Predictions of a model fitted to DFT for possibly hypothetical materials (not first-principles results).

formula  symmetry  system  theory  formation energy of a close antisite pair [eV]
AsPSeS  P1  P and Se on each other's sites, charge: 0  ML-r2SCAN+rVV10  1.61
LaAuIn5  P4/mmm  In and Au on each other's sites, charge: 0  ML-r2SCAN  0.94
Cd2Ga2S5  C2  S and Cd on each other's sites, charge: 0  ML-r2SCAN  3.96
Ti2CrLi  Pmmn  Ti and Cr on each other's sites, charge: 0  ML-r2SCAN  0.08
Sr4In3Hg8Pd4  C2/c  In and Pd on each other's sites, charge: 0  ML-r2SCAN  0.52
dysprosium indate  Pnma  Dy and In on each other's sites, charge: 0  ML-r2SCAN  1.04
Sr2Y3O3N2  I4/mmm  N and Y on each other's sites, charge: 0  ML-r2SCAN+rVV10  7.98
BePt3S4  P4_2/mmc  Be and S on each other's sites, charge: 0  ML-r2SCAN+rVV10  4.59
Hf2CrRh5B2  P4/mbm  Cr and Hf on each other's sites, charge: 0  ML-r2SCAN  1.13
MnNb35N18  Cm  Mn and Nb on each other's sites, charge: 0  ML-r2SCAN  0.51
Ti6V4Pb6W3O36  P-1  W and Ti on each other's sites, charge: 0  ML-r2SCAN  0.00
Ca2FeAlO5  Ima2  Al and Fe on each other's sites, charge: 0  ML-r2SCAN+U  0.56
TbScFe2Si4  P2_1/m  Fe and Si on each other's sites, charge: 0  ML-r2SCAN  1.63
SrNi2In2  P4/mmm  In and Ni on each other's sites, charge: 0  ML-r2SCAN  1.45
ZnTi4N6  Pnma  Ti and N on each other's sites, charge: 0  ML-r2SCAN+rVV10  6.81
Ti13Zn6Fe13  Amm2  Fe and Zn on each other's sites, charge: 0  ML-r2SCAN  -0.15
La2Mo2O9  P-1  La and Mo on each other's sites, charge: 0  ML-r2SCAN  4.33
NaGaO2  Pna21  Na and Ga on each other's sites, charge: 0  ML-r2SCAN  2.89
KTlSc3Te6  C2  Sc and K on each other's sites, charge: 0  ML-r2SCAN  1.45
Ba3InC  Pm-3m  In and Ba on each other's sites, charge: 0  ML-r2SCAN  2.25
TiPd2  Cmmm  Pd and Ti on each other's sites, charge: 0  ML-r2SCAN  1.03
MnCu3Au2  Fddd  Mn and Au on each other's sites, charge: 0  ML-r2SCAN  0.14
Be4GeAs4  I-42m  Be and Ge on each other's sites, charge: 0  ML-r2SCAN  0.68
ZnGeSb2  I-42d  Ge and Zn on each other's sites, charge: 0  ML-r2SCAN  0.71